Values estimated by a neural network for known or invented materials.

Formula  Symmetry  Functional  Birefringence
B2Na2O5Sr  C2/c, no. 15  ML-HSE06  0.070
Ba3I4Li2O7V2  C2/m, no. 12  ML-r2SCAN  0.066
GaAsF6  R-3  ML-r2SCAN  0.013
C4CoN6  Pnnm, no. 58  ML-HSE06  0.507
PbF4  P21/c  ML-HSE06  0.051
monoclinic double perovskite LuO6Sr2Ta  -  ML-r²SCAN and HSE06  0.010
Au5Cl12Ni2  C2/m, no. 12  ML-PBEsol+U  0.877
K3Si2As4  Cm  ML-r²SCANh, of the electrons alone, at long wavelengths  0.479
O7Sb2Sc2Sr  R32, no. 155  ML-r2SCAN  0.148
ThSe6Br2  P-1  ML-HSE06  0.474
As2Li2O7Pd  Imma, no. 74  ML-HSE06  0.110
Lu9Nb5GeO27  I-42m  ML-r²SCAN+U and HSE06  0.042